Surrogate-model predictions

{"formula": "hexagonal NbAu2 (10-10) on top of Fe2P-type Pd2Si (11-21)", "xc": "ML-r²SCAN+rVV10", "work per unit area to separate the interface into two free surfaces [J m-2]": 3.88}